Machine-learning estimates, not calculations

With ML-estimated r2SCAN+rVV10, we obtain for Ag(001) on B-ended VB2(0001) (aluminium diboride structure) (remark: this method has passed no lab check, and failed one on pairs that react) a work of separation (WoS) of 2.41 J m-2.
With ML-estimated r2SCAN+rVV10, we obtain for a film of Nb3Se4(10-10) [P6_3/m] on CdS(110) [F-43m] (remark: this method failed a lab check: work of separation) a work of interfacial separation of 0.89 J m-2.
Calculations on Zn(0001) on an Al-terminated AlB2(0001) substrate with ML-estimated r2SCAN+rVV10 (remark: this method has passed no lab check, and failed one on pairs that react) yield a work of separation (WoS) of 1.29 J m-2.
Calculations on a film of In(101) [I4/mmm] on LaOCl(001) [P4/nmm] with ML-estimated r2SCAN+rVV10 (remark: this method failed a lab check: work of separation) yield a work of interfacial separation of 0.28 J m-2.
Calculations on Pt(111) on a MoB(112) substrate with ML-estimated r2SCAN+rVV10 (remark: this method has passed no lab check, and failed one on pairs that react) yield a work of separation (WoS) of 4.34 J m-2.
With ML-estimated r2SCAN+rVV10, we obtain for P63/mmc Ti(10-10) on Fm-3m LaBi(100) a work of interfacial separation of 2.13 J m-2.
Calculations on a film of Co(10-10) [P6_3/mmc] on Rb2Te(110) [Fm-3m] with ML-estimated r2SCAN+rVV10 (remark: this method failed a lab check: work of separation) yield a work of interfacial separation of 0.79 J m-2.
Calculations on a film of Ta(100) [Im-3m] on LaPd3(100) [Pm-3m] with ML-estimated r2SCAN+rVV10 yield a work of interfacial separation of 4.72 J m-2.
With ML-estimated r2SCAN+rVV10, we obtain for a film of RbLuSe2(10-14) [R-3m] on LaLuO3(111) [Pnma] a work of interfacial separation of 1.08 J m-2.
With ML-estimated r2SCAN+rVV10, we obtain for a film of Zn(0001) [P6_3/mmc] on NaLuS2(0001) [R-3m] (remark: this method failed a lab check: work of separation) a work of interfacial separation of 0.47 J m-2.
With ML-estimated r2SCAN+rVV10, we obtain for a film of Ir(111) [Fm-3m] on Mo(110) [Im-3m] a work of interfacial separation of 6.12 J m-2.
With ML-estimated r2SCAN+rVV10, we obtain for a film of BaF2(111) [Fm-3m] on Ag3AsS4(010) [Pmn2_1] a work of interfacial separation of 0.31 J m-2.
With ML-estimated r2SCAN+rVV10, we obtain for a film of Mo2N(101) [I4_1/amd] on La(0001) [P6_3/mmc] a work of interfacial separation of 3.4 J m-2.
Calculations on a film of Hf3Ge2(100) [P4/mbm] on Ta5B6(010) [Cmmm] with ML-estimated r2SCAN+rVV10 yield a work of interfacial separation of 3.85 J m-2.
Calculations on Fe(110) on an YOF(0001) substrate with ML-estimated r2SCAN+rVV10 (remark: this method failed a lab check: a work of adhesion's change between two substrates) yield a work of separation (WoS) of 0.63 J m-2.
Calculations on a film of MoGe2(101) [Pnma] on Nb6C5(021) [C2/m] with ML-estimated r2SCAN+rVV10 yield a work of interfacial separation of 2.87 J m-2.
With ML-estimated r2SCAN+rVV10, we obtain for a film of PdCoO2(0001) [R-3m] on SrSn(010) [Cmcm] a work of interfacial separation of 3.11 J m-2.
With ML-estimated r2SCAN+rVV10, we obtain for a film of Zr2Ni(110) [I4/mcm] on BaPd(010) [Cmcm] a work of interfacial separation of 1.67 J m-2.
With ML-estimated r2SCAN+rVV10, we obtain for P63/mmc Os(0001) on Pbam Ti9Se2(100) a work of interfacial separation of 5.06 J m-2.
With ML-estimated r2SCAN+rVV10, we obtain for a film of Nb(110) [Im-3m] on Ca3SiO(001) [Pnma] (remark: this method failed a lab check: work of separation) a work of interfacial separation of 1.15 J m-2.
Calculations on a film of LaB6(111) [Pm-3m] on AuSn(0001) [P6_3/mmc] with ML-estimated r2SCAN+rVV10 yield a work of interfacial separation of 1.54 J m-2.
Calculations on a film of HoRh(111) [Pm-3m] on AlInAs2(001) [P-4m2] [zincblende (100)] with ML-estimated r2SCAN+rVV10 (remark: this method failed a lab check: work of separation) yield a work of interfacial separation of 2.5 J m-2.
Calculations on a film of TiRe(100) [Pm-3m] on Cu3Au(111) [Pm-3m] with ML-estimated r2SCAN+rVV10 yield a work of interfacial separation of 3.75 J m-2.
With ML-estimated r2SCAN+rVV10, we obtain for a film of RbSmO2(10-14) [R-3m] on MoO3(100) [Pnma] a work of interfacial separation of 1.11 J m-2.